Predictions of a model fitted to DFT for materials that may not exist

ML-r²SCAN, from the Fermi surface predicts that YHfTa7Nb7N16 (Cm) has a ⟨ħω_p⟩ of 3.60 eV. ML-r²SCAN+rVV10 predicts that amorphous Si0.49Y0.41Al0.1OxNy (N/(N+O) = 0.2) (remark: a learned potential made the glass) has a formation energy per atom of -2.98 eV atom⁻¹. ML-r²SCAN+rVV10 predicts that SnV4O12 (#5) has a B_0 of 42.6 GPa. ML-HSE06 gives Zn5SiO4(BO3)2 (#26) a predicted E_g of 3.98 eV. ML-r2SCAN gives YScGeO5 (#147) an isotopically pure average lattice thermal conductivity at 300 K (r2SCAN, BTE) of 3.8 W m-1 K-1. ML-HSE06 predicts that Hg3VO4 (11-1) (#15) (from the bulk band edges) has an ionization potential (IP) of 6.63 eV. ML-r²SCAN+rVV10 gives Ca3LuSbTe2Se (Ama2) a shear elastic modulus of 32.1 GPa. ML-r²SCAN with HSE06 band edges predicts that In_Sn in BeSnP2 (#122) (remark: further charges may be stable) has a (0/-1) thermodynamic transition level above the valence band edge of 0.04 eV. ML-r²SCAN+rVV10 with HSE06 band edges gives C2/c Y2GeO5(10-1) on R-3m KLuS2(10-11) a ΔE_v (film relative to the substrate) of -2.31 eV. ML-HSE06 gives N_O in Sr4RhTaO8 (#65) (remark: further charges may be stable) a (0/-1) thermodynamic transition level above the valence band edge of 0.95 eV. ML-r²SCAN+rVV10 gives 2L-SnSiS (remark: this method failed a lab check) a reversible work of separation per unit interface area of 0.318 J/m^2. an ML model of the study of adsorption in HSE06+D4 (starting from r²SCAN+rVV10's structures) gives Sb4Te2O (10-14) (#166) a ΔE_ads(CO) at the HSE06-D4 level of -0.35 eV. ML-r²SCAN+rVV10 with HSE06 band edges gives In(101) on PbF2(110) (fluorite structure) a barrier height Φ_Bn of 1.96 eV. an ML model of the study of a defect (r²SCAN, against HSE06's band edges) gives Be_i in Ba3Sr4O7 (#71) (remark: further charges may be stable) an E_f(defect) at E_F = (E_V + E_C)/2 for the most favorable chemical potentials of -0.93 eV. ML-r2SCAN gives amorphous Zr0.5Nb0.5O2.25 (remark: a learned potential made the glass) a static dielectric constant of 23.3. ML-r²SCAN with HSE06 band edges predicts that Mg_Sc in CaFe2O4-type SrSc2O4 (remark: further charges may be stable) has a (+1/0) thermodynamic transition level above the valence band edge of 0.52 eV. ML-r2SCAN predicts that amorphous Zn0.52La0.38Hf0.1OxNy (N/(N+O) = 0.5) (remark: a learned potential made the glass) has a static dielectric constant of 22.2. ML-r²SCAN+rVV10 gives Zr5Au3 (10-10) (#193) an electron work function of 4.14 eV. ML-r²SCAN+rVV10 with HSE06 band edges gives the TaN(100)/1L-α-In2Se3 (octahedral In down) junction (remark: this method failed a lab check) a barrier height Φ_Bn of -0.29 eV. ML-r²SCAN+rVV10 gives the B-terminated HfB2(0001)/Cu(111) interface (remark: this method failed a lab check) an interfacial cleavage energy of 4.08 J/m^2. ML-r²SCAN+rVV10 predicts that amorphous Ir32S42Sb5Te21 (remark: a learned potential made the glass) has a formation energy per atom of -0.39 eV atom⁻¹. ML-HSE06+D3 gives V_S^{0} in LiCaLuMgS4 (#10) (S-rich) a defect formation energy of 4.96 eV. ML-r2SCAN predicts that amorphous Si62Ca22B9W7 oxide (remark: a learned potential made the glass) has a static dielectric constant of 6.07. ML-r²SCAN and HSE06 gives GaMoFeO6 (#25) a static relative permittivity of 44.7.